These calculated values have been blurred a little, so none is exact

## cubic Sc2O3 (Ia-3), V_O-V_Sc complex
approximate HSE06 results
E_C − ε(-2/-3): 0.46 eV

## anatase TiO2, first-neighbour pair formed by interstitial H and the Al-on-Ti substitution
approximate HSE06 results
+1/0 transition level relative to the CBM (downward): 3.25 eV

## α-Al2O3 (R-3c), C_O-Si_Al pair
approximate HSE06 results
E_C − ε(+3/+2): 5.81 eV

## m-HfO2, substitutional niobium on the hafnium sublattice next to substitutional sulfur on the oxygen sublattice
approximate HSE06 results
remark: a level of Nb_Hf–S_O may be missing
energy of the +3/+1 transition below the conduction band bottom: 3.84 eV

## beta-Ga2O3 (C2/m), S_O-O_i pair
approximate HSE06 results
remark: S_O–O_i(+4) can rearrange into a lower defect; S_O–O_i(+4) may not be converged; S_O–O_i(+2) has rearranged away from the named sites; the host may rearrange around S_O–O_i(+4)
energy of the +4/+2 transition below the conduction band bottom: 3.85 eV

## bixbyite Y2O3, complex of interstitial oxygen and interstitial oxygen
approximate HSE06 results
transition level below conduction band (0/-2): 3.87 eV